# Values estimated by a neural network for real and hypothetical materials

At the ML-HSE06 on a learned potential's paths level, Te vacancy hopping in SrTiTeO5 (C2/c) (ion charge: 2, path: the easiest) shows a migration energy of 1.63 eV. According to ML-r2SCAN on a learned potential's paths, Ba interstitial migration in Ba2Ta6S15(TeS3)2 (P2_12_12_1) (ion charge: 2, path: the easiest) has a migration energy of 1.54 eV. At the ML-HSE06 on a learned potential's paths level, O interstitial migration in Na2Sr4(O2)5 (C2/m) (ion charge: 2, path: the easiest) shows a migration energy of 0.92 eV. At the ML-r2SCAN on a learned potential's paths level, Al migration by the vacancy mechanism in Mo2AlC (P63/mmc) (path: the easiest) shows a migration energy of 0.64 eV. According to ML-r2SCAN on a learned potential's paths, Cu interstitial migration in copper cobalt tin sulfide (CuCo4SnS8) (F-43m) (path: the easiest) has a migration energy of 0.24 eV. According to ML-r2SCAN on a learned potential's paths, Sc vacancy hopping in ScNO4 (I4_1/a) (ion charge: 3, path: the easiest) has a migration energy of 2.68 eV. According to ML-HSE06 on a learned potential's paths, Ca migration by the interstitial mechanism in Ca5Nb4O15 (P-3c1) (charge: 2, path: the easiest) has a migration energy of 0.56 eV. According to ML-r2SCAN on a learned potential's paths, Ca vacancy hopping in calcium fluoride (CaF2) (P4_2/mnm) (ion charge: 2, path: the easiest) has a migration energy of 1.23 eV. At the ML-HSE06 on a learned potential's paths level, Cd interstitial migration in barium cadmium selenide (BaCd3Se4) (P-43m) (ion charge: 2, path: the easiest) shows a migration energy of 0.48 eV. At the ML-r2SCAN+rVV10 on a learned potential's paths level, Sb vacancy hopping in SbPSeS2 (P2_1/c) (ion charge: 2, path: the easiest) shows a migration energy of 0.94 eV. At the ML-HSE06 on a learned potential's paths level, Ca migration by the vacancy mechanism in CaNiO2 (P4/mmm) (charge: 2, path: the easiest) shows a migration energy of 1.35 eV. According to ML-HSE06 on a learned potential's paths, Sr interstitial migration in SrBiO(BO3) (Pnma) (ion charge: 2, path: the easiest) has a migration energy of 0.30 eV. According to ML-HSE06 on a learned potential's paths, In vacancy hopping in indium sulfide (In4S3) (P4_2/m) (ion charge: 2, path: the easiest) has a migration energy of 0.53 eV. According to ML-r2SCAN+rVV10 on a learned potential's paths, O vacancy hopping in tin oxide (SnO2) (Pnma) (ion charge: -1, path: the easiest) has a migration energy of 0.98 eV. At the ML-r2SCAN on a learned potential's paths level, Ca migration by the vacancy mechanism in CaC2O4 (Pmna) (charge: 2, path: the easiest) shows a migration energy of 1.23 eV. At the ML-r2SCAN on a learned potential's paths level, Mn vacancy hopping in manganese rhodium oxide (Mn2RhO6) (P-31m) (ion charge: 2, path: the easiest) shows a migration energy of 2.46 eV.